| compound | symmetry | theory | ε<sub>2</sub> at 5 eV excluding the intraband (Drude) term |
|---|---|---|---|
| tetragonal Ni<sub>5</sub>SbSc | P4/mmm, #123 | ML-r²SCAN | 7.46 |
| tetragonal B<sub>2</sub>HfLaZn | I-4m2, #119 | ML-r²SCAN | 8.20 |
| orthorhombic Cu<sub>2</sub>NiZr | Pmmn, #59 | ML-r²SCAN | 9.4 |
| orthorhombic BiCaO<sub>3</sub> | Pnma, #62 | ML-r²SCAN | 2.78 |
| monoclinic In<sub>5</sub>Pd<sub>2</sub>Y<sub>4</sub> | P2/m, #10 | ML-r²SCAN | 6.54 |
| monoclinic In<sub>2</sub>PdZn<sub>3</sub> | C2/m, #12 | ML-r²SCAN | 3.64 |
| monoclinic Pd<sub>2</sub>PtSc<sub>4</sub>Zn | P2/c, #13 | ML-r²SCAN | 12.2 |
| Zr2PtAu3 | P-3m1 | ML-r²SCAN | 11.1 |
| orthorhombic AuBZr | Cmcm, #63 | ML-r²SCAN | 9.9 |
| orthorhombic SnZnZr | Pnma, #62 | ML-r²SCAN | 12.4 |
| LaVCo | P4/nmm | ML-r²SCAN | 7.31 |
| hexagonal Cu<sub>2</sub>Ir<sub>9</sub>Ni | P6<sub>3</sub>/mcm, #193 | ML-r²SCAN | 6.43 |
| MgGa3Sn8C2 | P21/m | ML-r²SCAN | 6.10 |
| trigonal Ca<sub>2</sub>Cu<sub>3</sub>NiSi<sub>2</sub> | P3m1, #156 | ML-r²SCAN | 5.64 |
| tetragonal Ba<sub>2</sub>Fe<sub>4</sub>GaGe<sub>3</sub> | P-4m2, #115 | ML-r²SCAN | 7.07 |
| tetragonal RuTaTi<sub>2</sub> | P4/mmm, #123 | ML-r²SCAN | 13.7 |
| ZrMn3V7Mo3Ru8 | F-43m | ML-r²SCAN | 13.0 |
| hexagonal In<sub>2</sub>Sn<sub>3</sub>Y<sub>3</sub>Zn<sub>4</sub> | P6<sub>3</sub>/mmc, #194 | ML-r²SCAN | 6.69 |
| Ca3Rb3PtIn2 | P-62m | ML-r²SCAN | 2.70 |
| orthorhombic AgBi<sub>3</sub> | Imm2, #44 | ML-r2SCAN+rVV10 | 4.30 |
| tetragonal B<sub>2</sub>CCu<sub>2</sub>Dy | I4/mmm, #139 | ML-r²SCAN | 6.07 |
| tetragonal Rh<sub>2</sub>TaV | P4/mmm, #123 | ML-r²SCAN | 12.8 |
| Mg4Co7Ge6 | Im-3m | ML-r²SCAN | 10.2 |
| tetragonal RhRu<sub>2</sub>Y<sub>3</sub> | P4/mmm, #123 | ML-r²SCAN | 10.1 |